Estimated by a model fitted to DFT

ML-estimated r2SCAN+rVV10 gives a film of trigonal Ti₆O (0001) on hexagonal ruthenium (0001) a work of separation of 5.83 J/m².
ML-estimated r2SCAN+rVV10 gives P-3m1 MgAl2C2(10-11) on I-42d CuInS2(110) a work of separation of 0.9 J/m².
ML-estimated r2SCAN+rVV10 gives a film of cubic yttrium phosphide (100) on cubic indium monotelluride (100) a work of separation of 0.64 J/m².
ML-estimated r2SCAN+rVV10 gives Pb(111) on Ta2O5(100) (B-type pentoxide structure) (remark: this method failed a lab check: a work of adhesion's change between two substrates) a work of separation of 0.41 J/m².
ML-estimated r2SCAN+rVV10 gives P4/mmm Ba2Nb5O9(001) on Im-3m Cr(100) a work of separation of 3.01 J/m².
ML-estimated r2SCAN+rVV10 gives P-6m2 MoP(0001) on P3121 GaPO4(0001) (remark: this method failed a lab check: work of separation) a work of separation of 2.68 J/m².
ML-estimated r2SCAN+rVV10 gives a film of orthorhombic trinickel boride (010) on hexagonal SrCuAs (0001) (remark: this method failed a lab check: work of separation) a work of separation of 2.1 J/m².
ML-estimated r2SCAN+rVV10 predicts that a film of cubic Pd₁₆S₇ (110) on cubic iron (110) has a work of separation of 3.42 J/m².
ML-estimated r2SCAN+rVV10 predicts that a film of orthorhombic gallium (001) on monoclinic hexaindium heptasulfide (001) (remark: this method failed a lab check: work of separation) has a work of separation of 0.77 J/m².
ML-estimated r2SCAN+rVV10 gives a film of rhombohedral bismuth (0001) on cubic ruthenium aluminide (100) a work of separation of 2.79 J/m².
ML-estimated r2SCAN+rVV10 gives a film of cubic lithium (111) on hexagonal pentatitanium trisilicide (0001) a work of separation of 1.88 J/m².
ML-estimated r2SCAN+rVV10 gives P42/mnm IrO2(100) on P6/mmm TiB2(10-12) a work of separation of 4.31 J/m².
ML-estimated r2SCAN+rVV10 predicts that a film of cubic vanadium (110) on cubic Sc₃InN (100) has a work of separation of 3.14 J/m².
ML-estimated r2SCAN+rVV10 gives Au(001) on WSi2(001) (molybdenum disilicide structure) (remark: this method has passed no lab check, and failed one on pairs that react) a work of separation of 2.88 J/m².
ML-estimated r2SCAN+rVV10 gives F-43m BP(110) on F-43m Li2AgSb(110) a work of separation of 1.18 J/m².
ML-estimated r2SCAN+rVV10 gives Cmcm ScGe(010) on Pnma Sb2Se3(100) (remark: this method failed a lab check: work of separation) a work of separation of 1.03 J/m².